# Predictions of a model fitted to DFT for known or invented materials

The (0001) surface of Nb3V2Ga3 (space group P63/mcm) was studied in ML-r²SCAN, where its S adsorption energy (r2SCAN) equals -3.41 eV.

Within an ML model of the study of adsorption in HSE06 (starting from r²SCAN's structures), a (103) slab of GdCu₂Si₂ (space group #139) is found to have an E_ads of H₂O (HSE06) of -0.72 eV.

A (001) slab of RuPo₃O₈ (space group #71) was studied in ML-RPBE, where its adsorption energy of atomic hydrogen at the GGA-RPBE level equals -0.57 eV.

Within ML-RPBE, a (110) slab of Ti₄V₂C₃As₃ (space group #15) is found to have an adsorption energy of atomic sulfur at the GGA-RPBE level of -1.64 eV.